Surrogate-model predictions

Formula, Space group, Case, Method, Result
GeO2, P42/mnm, "Mo migration by the interstitial mechanism, rutile, charge 0", estimated HSE06, migration barrier 1.49 eV
titanium dioxide, I41/amd, "vanadium interstitial migration, anatase, 3+ charge state", ML-estimated r2SCAN, migration barrier 1.18 eV
MoS2, P63/mmc, "Cl in interstitial configuration [-1], bulk 2H", ML-predicted r2SCAN, migration barrier 0.92 eV
zinc-blende InP, -, "diffusing Mn interstitials, q = +1", ML-predicted r2SCAN, migration energy 0.68 eV
BAs, F-43m, "Ge(i)(+1), zinc-blende", ML-r2SCAN, diffusion barrier 1.63 eV
SiC, P63mc, "vacancy-mediated Ru diffusion, 4H, on Si's site, paired with a vacancy of Si, charge +2", surrogate HSE06, energy barrier for diffusion (excluding formation) 5.96 eV
LiTaO3, R3c, "N_O–V_O complex [-1], rhombohedral", estimated r2SCAN, migration enthalpy 3.28 eV
ZrO2, P21/c, "migration of interstitial molybdenum, monoclinic, charge +3", surrogate HSE06, long-range migration barrier 2.57 eV